platinum, dilute Ru impurity | ML-DFT (r2SCAN) | heat of solution with respect to the pure elemental solute -0.08 eV